These calculated values have been blurred a little, so none is exact.

Method: approximate HSE06 hybrid DFT; property: (2+/+) defect level below the bottom of the conduction band; structure: Ge_{Si}–Au_{Si} in diamond cubic silicon (Fd-3m) (remark: at or just beyond a band edge in HSE06); value: 1.30 eV.
At the approximate HSE06 hybrid DFT level, the metastable (-/2-) defect level below the bottom of the conduction band for Si_{Hf}–P_{Si} in tetragonal HfSiO4 (hafnium silicate) (I41/amd) is about 0.2 eV.
Approximate HSE06 hybrid DFT | Al on Zn's site next to Al on Zn's site in ZnTe (F-43m) | metastable donor ionization energy (+/0) | about 1.4 eV
With the approximate r2SCAN with HSE06 band edges functional, the barrier height ΦBn for NbCr2 on SiGe(110) (remark: this method failed its lab check) works out to 0.99 eV.
What does approximate r2SCAN meta-GGA give for the pair binding energy for Cd_{Ga}^- + V_{Ga}^+ → (Cd_{Ga}–V_{Ga})^0 (positive if bound) of V_{Ga}–Cd_{Ga} in alpha-gallium nitride (remark: Cd_Ga–v_Ga(0) can rearrange into a lower defect; the host may rearrange around Cd_Ga–v_Ga(0); Cd_Ga–v_Ga can rearrange into a lower defect)? 0.60 eV.
Our approximate r2SCAN+rVV10 with HSE06 band edges estimate of the barrier height ΦBn for a Cu (111) coating on MgTiO3 (10−14) is about 1.25 eV.
Within the approximate r2SCAN meta-GGA approximation, the unrelaxed work of separation for a Ni3Pt gate electrode on amorphous Al2O3 (remark: a learned potential made the glass) takes the value 1.78 J m⁻².
If you need the dopant energy at the interface relative to that in bulk In0.5Ga0.5P for F as an interstitial at the interface of In0.5Ga0.5P on GaAs(001) (1.56×10¹⁴ per cm²), approximate HSE06 hybrid DFT gives -0.27 eV.
With exchange and correlation described by approximate r2SCAN meta-GGA, the (+/0) defect level above the top of the valence band for W_{Hf} in monoclinic hafnium oxide (P21/c) is 2.7 eV.
For the valence-band offset (C minus In4Te3) for a cubic C (111)/In4Te3 (010) stack, the approximate r2SCAN+rVV10 with HSE06 band edges value is -1.4 eV.
Density functional theory with approximate r2SCAN meta-GGA puts the dopant energy at the interface relative to that in bulk Si0.5Ge0.5 for Si0.5Ge0.5 on (111) Si with P substitution for either Ge or Si at the interface (1.95×10¹⁴ per cm²) (remark: the alloy is an ordered stand-in) at -0.1 eV.
